Estimates, from a fitted model

For each compound: ML-estimated lattice constant c [Angstrom]; ML-estimated highest phonon frequency [meV]; ML-estimated Knoop hardness [GPa]; ML-estimated shear modulus G [gigapascals]; ML-estimated enthalpy of formation [eV per atom]
P4/ncc SrInMn4O10 11.87 88.7 9.5 55 -2.14
P4/mmm Sr0.2Zn0.8FeS2 8.69 47.4 2.77 28 -0.89
P-62c NaAg5S3 6.55 37.1 0.58 14 -0.32
I41/a ZnW0.9Mo0.1O4 9.11 113 6.1 47 -2.08
P4/nmm BaMgPCl 12.66 40.1 2.96 26 -1.74
P63/mmc Mo0.2W1.8C 7.14 89.3 16.4 170 -0.06
I41/a RbCs3SnO4 9.62 74.7 1.80 11 -1.75
R-3 Sr3CdAl3O9 14.38 106 7.3 47 -3.11
R-3 KH6P 9.82 262 1.17 7.1 -0.08
P4/nmm Ba2NiCuGe2 10.80 29.9 3.33 22 -0.50
P-421m Sr2BeSi2O7 5.11 133 7.6 57 -3.35
I4/m Sr2CuTe0.46W0.54O6 8.72 102 7.4 57 -2.35
P-3m1 CaMg2P2 6.70 39.9 4.79 43 -1.12
I4/mmm Si2Ir 6.92 44.4 10.3 49 -0.48
P4/mmm KZn4As3 10.80 28.2 2.58 19 -0.37
R-3m Co1.75Ni1.25Sn2S2 13.55 46.0 4.55 51 -0.41